## amorphous Zn41La35Mg24 oxide
ML-r2SCAN results
remark: a learned potential made the glass
ε(0): 18

## a-Ge29Sb17Se54 (at.%)
ML-r2SCAN results
remark: a learned potential made the glass
ε(0): 20